Estimated by a model fitted to DFT

ML-predicted r2SCAN+rVV10 run on Li(100)/Li2ZrF6(20-21) junction (remark: this method failed a lab check: work of separation) finished: work of separation = 0.53 J m⁻²
ML-predicted r2SCAN+rVV10 run on Pm-3m SrMg(110) on Pm-3m CoAl(110) finished: work of separation = 2.12 J m⁻²
ML-predicted r2SCAN+rVV10 run on Mo(110) on LaPO4(001) (monazite structure) (remark: this method failed a lab check: a work of adhesion's change between two substrates) finished: work of separation = 1.1 J m⁻²
ML-predicted r2SCAN+rVV10 run on I4/m Ti4O5(001) on P42/mnm IrO2(110) finished: work of separation = 4.46 J m⁻²
ML-predicted r2SCAN+rVV10 run on LuPd(110)/Be(0001) junction finished: work of separation = 2.88 J m⁻²
ML-predicted r2SCAN+rVV10 run on Ni(111) on C(001) (diamond structure) (remark: this method failed its lab check) finished: work of separation = 3.57 J m⁻²
ML-predicted r2SCAN+rVV10 run on Fdd2 Y3Ge5(001) on F-43m GaAs(100) (remark: this method failed a lab check: work of separation) finished: work of separation = 2.05 J m⁻²
ML-predicted r2SCAN+rVV10 run on SiS2(010)/BaO(100) junction finished: work of separation = 0.24 J m⁻²
ML-predicted r2SCAN+rVV10 run on LaScO3(100)/BaMgF4(010) junction finished: work of separation = 1.07 J m⁻²
ML-predicted r2SCAN+rVV10 run on TiGa3(001)/SrTiO3(110) junction (remark: this method failed a lab check: work of separation) finished: work of separation = 1.63 J m⁻²
ML-predicted r2SCAN+rVV10 run on Zn2V2O7(111)/MoO3(100) junction finished: work of separation = 0.25 J m⁻²
ML-predicted r2SCAN+rVV10 run on Cu3Ge(001)/RbI(100) junction (remark: this method failed a lab check: work of separation) finished: work of separation = 0.39 J m⁻²
ML-predicted r2SCAN+rVV10 run on Os(0001) on Li2O(110) (antifluorite structure) (remark: this method failed a lab check: a work of adhesion's change between two substrates) finished: work of separation = 1.39 J m⁻²
ML-predicted r2SCAN+rVV10 run on ScNi2(100)/SrMoO4(001) junction (remark: this method failed a lab check: work of separation) finished: work of separation = 1.46 J m⁻²
ML-predicted r2SCAN+rVV10 run on CaI2(0001)/CaZnF4(001) junction finished: work of separation = 0.24 J m⁻²
ML-predicted r2SCAN+rVV10 run on P4mm BaTiO3(100) on R-3m NaInSe2(10-11) finished: work of separation = 0.76 J m⁻²
ML-predicted r2SCAN+rVV10 run on LaS(100)/Ti8C5(01-12) junction finished: work of separation = 1.57 J m⁻²
ML-predicted r2SCAN+rVV10 run on TiSi(110)/Sc4C3(110) junction (remark: this method failed a lab check: work of separation) finished: work of separation = 2.67 J m⁻²
ML-predicted r2SCAN+rVV10 run on ScNi2(111)/Rh(111) junction finished: work of separation = 4.76 J m⁻²
ML-predicted r2SCAN+rVV10 run on Ti(0001) in contact with W-terminated W2B(001) (remark: this method has passed no lab check, and failed one on pairs that react) finished: work of separation = 5.64 J m⁻²
ML-predicted r2SCAN+rVV10 run on NiGe(101)/rhombohedral LaAlO3(10-14) junction (remark: this method failed a lab check: work of separation) finished: work of separation = 1.32 J m⁻²
ML-predicted r2SCAN+rVV10 run on Cu3TaSe4(100)/NaInSe2(10-14) junction finished: work of separation = 0.67 J m⁻²
ML-predicted r2SCAN+rVV10 run on Si(110)/Er2O2Se(01-11) junction finished: work of separation = 1.26 J m⁻²
ML-predicted r2SCAN+rVV10 run on Fm-3m CeO2(111) on I4/mmm Sr4As2O(101) finished: work of separation = 0.81 J m⁻²
ML-predicted r2SCAN+rVV10 run on Ge(111)/SrZnO2(100) junction finished: work of separation = 1.04 J m⁻²
ML-predicted r2SCAN+rVV10 run on Fd-3m Bi2Ir2O7(111) on Fd-3m LiZn(111) finished: work of separation = 2.39 J m⁻²
ML-predicted r2SCAN+rVV10 run on Pt2Si(101)/Au(100) junction finished: work of separation = 2.39 J m⁻²
ML-predicted r2SCAN+rVV10 run on Y2BiO2(101)/LiTl(110) junction finished: work of separation = 1.04 J m⁻²
ML-predicted r2SCAN+rVV10 run on Cu3Au(111) in contact with V-terminated V3Si(111) (remark: this method has passed no lab check, and failed one on pairs that react) finished: work of separation = 3.47 J m⁻²
ML-predicted r2SCAN+rVV10 run on Pm-3m YbHg(111) on R3m InSe(0001) (remark: this method failed a lab check: work of separation) finished: work of separation = 0.99 J m⁻²
ML-predicted r2SCAN+rVV10 run on KBr(110)/ZrSe3(001) junction finished: work of separation = 0.24 J m⁻²
ML-predicted r2SCAN+rVV10 run on Bi4Se3(0001)/TeO3(0001) junction (remark: this method failed a lab check: work of separation) finished: work of separation = 1.86 J m⁻²